Zr2Au2RhSiP2 [P-4m2] by ML-r2SCAN => maximum Drude plasma frequency 3.80 eV
triclinic Zr6Sc3C8 [P1] by ML-r2SCAN => maximum Drude plasma frequency 2.91 eV
tetragonal SnAl15Mn3Sr10Ge9 [P4/mmm] by ML-r2SCAN => maximum Drude plasma frequency 2.60 eV
ZrTa2Pd [P4/nmm] by ML-r2SCAN => maximum Drude plasma frequency 5.32 eV
trigonal Sn4Ag10Al3Mg3Ca2 [P3m1] by ML-r2SCAN => maximum Drude plasma frequency 4.55 eV
orthorhombic SnGa2In3Ca5 [Pmma] by ML-r2SCAN => maximum Drude plasma frequency 3.89 eV
orthorhombic Al3Mn2Au3 [Immm] by ML-r2SCAN => maximum Drude plasma frequency 5.32 eV
orthorhombic InAlBa4 [Amm2] by ML-r2SCAN => maximum Drude plasma frequency 2.02 eV
monoclinic AlPtCa2O6 [P2_1/c] by ML-r2SCAN => maximum Drude plasma frequency 1.74 eV
Ca2Ge2Sb3As3Rh12 [P-6m2] by ML-r2SCAN => maximum Drude plasma frequency 3.36 eV
Y3NiSn2BiPb7 [Pnma] by ML-r2SCAN+rVV10 => maximum Drude plasma frequency 4.69 eV
LaBAs3Ir2Pt2Se [P-4m2] by ML-r2SCAN => maximum Drude plasma frequency 3.51 eV
orthorhombic AgCu2Al5 [Pbam] by ML-r2SCAN => maximum Drude plasma frequency 6.73 eV
rhombohedral Zn8AgCa3 [R3m] by ML-r2SCAN => maximum Drude plasma frequency 4.76 eV
hexagonal SnTi4C2Te [P-6m2] by ML-r2SCAN => maximum Drude plasma frequency 4.32 eV
orthorhombic AlTiSi [Cmcm] by ML-r2SCAN => maximum Drude plasma frequency 4.90 eV
NiAsH [P21/c] by ML-r2SCAN => maximum Drude plasma frequency 4.01 eV
Sc2Pd5Si3 [Cmc21] by ML-r2SCAN => maximum Drude plasma frequency 3.43 eV
tetragonal Ag2Pd6Si [P4_2/mnm] by ML-r2SCAN => maximum Drude plasma frequency 4.61 eV
orthorhombic Os2AcAs2 [Fddd] by ML-r2SCAN => maximum Drude plasma frequency 3.04 eV
trigonal Y3P2O [P-3m1] by ML-r2SCAN => maximum Drude plasma frequency 4.01 eV
Zr4TiSn5 [P4/mmm] by ML-r2SCAN => maximum Drude plasma frequency 4.00 eV
monoclinic AuAg4Pd [C2/m] by ML-r2SCAN => maximum Drude plasma frequency 7.44 eV
rhombohedral Fe8Nb2Sc8Zr3Hf3 [R-3m] by ML-r2SCAN => maximum Drude plasma frequency 2.12 eV
hexagonal PbAgPr [P6_3/mmc] by ML-r2SCAN => maximum Drude plasma frequency 2.61 eV
LaCa3Mg8 [P3m1] by ML-r2SCAN => maximum Drude plasma frequency 2.97 eV
ReFeSi [P3m1] by ML-r2SCAN => maximum Drude plasma frequency 3.07 eV
tetragonal Mn5V4Zr [P4/mmm] by ML-r2SCAN => maximum Drude plasma frequency 4.23 eV
monoclinic Cr3VAs4 [P2/m] by ML-r2SCAN => maximum Drude plasma frequency 2.63 eV
hexagonal In2Pd2RhLa3Sb [P-6m2] by ML-r2SCAN => maximum Drude plasma frequency 3.13 eV
Ca5As3 [P63/mcm] by ML-r2SCAN+rVV10 => maximum Drude plasma frequency 0.71 eV
rhombohedral Ni6Cu7ZnTi3 [R3m] by ML-r2SCAN => maximum Drude plasma frequency 3.30 eV